Rough figures, taken from calculations and perturbed at random

[approximate HSE06] monoclinic HfO2 (space group P21/c), nearest-neighbour configuration of the V_O defect and N substituting for O: fixed-charge binding energy for N_O(+2) + v_O(+2) → N_O–v_O(+4) = -0.22 eV